Mg2ScIn3Rh2O12 in P-1; ML-r2SCAN+U and HSE06; ionic permittivity: 11.1
WBa$_{4}$Se$_{2}$O$_{5}$ in I4, No. 79; ML-r2SCAN and r2SCAN+rVV10; ionic permittivity: 12.4